Within ML-r2SCAN meta-GGA, LiDyO₂ (P2₁/c) is found to have a vib. free energy (298 K) of 35 meV per atom. LiSi₂N₃ (Cmc2₁) was studied in ML-r2SCAN meta-GGA, where its vib. free energy (298 K) equals 97 meV per atom. Pr4Sm6Mg5S20 (Pnma) was studied in ML-r2SCAN+rVV10, where its vib. free energy (298 K) equals -10 meV per atom. Within ML-r2SCAN+U, RaBi₃Y₃TiO₁₂ (R3) is found to have a vib. free energy (298 K) of 14 meV per atom. RbIn₃Cr₂O₈(OH)₆ (R3̄m) was studied in ML-r2SCAN meta-GGA, where its vib. free energy (298 K) equals 97 meV per atom. Ni₁₅Ge₄ (I4̄3d) was studied in ML-r2SCAN meta-GGA, where its vib. free energy (298 K) equals -8 meV per atom. Within ML-r2SCAN+rVV10, BSbSe₄ (I4̄) is found to have a vib. free energy (298 K) of -20 meV per atom. Al₂Se₂Te (Imm2) was studied in ML-r2SCAN+rVV10, where its vib. free energy (298 K) equals -19 meV per atom.